Estimated by a model fitted to DFT

IrSi(010) on TiAl(001) was studied in surrogate r2SCAN+rVV10, where its ideal work of separation (W_sep) equals 4.99 J/m2.
Ti2AlN(0001) on TaP(101) was studied in surrogate r2SCAN+rVV10, where its ideal work of separation (W_sep) equals 4.55 J/m2.